Estimated by a model fitted to DFT

Task: estimate the ML-predicted HSE06 result for Ag on Ga's site next to K on Ga's site in β-Ga2O3 (C2/m).
Answer: E_b (positive means attraction) for Fermi level at the host's own trapped hole's level 0.09 eV